These calculated values have been blurred a little, so none is exact

{"compound": "α-Al2O3", "system": "single C atom replacing Al with F occupying one O site as its nearest neighbour", "method": "approximate HSE06", "remark": "C_Al–F_O(-3) has rearranged away from the named sites; C_Al–F_O(-4) can rearrange into a lower defect; C_Al–F_O(-4) has rearranged away from the named sites; C_Al–F_O(-4) may not be converged; C_Al–F_O can rearrange into a lower defect", "energy of the -3/-4 transition above the valence band top [eV]": 6.19}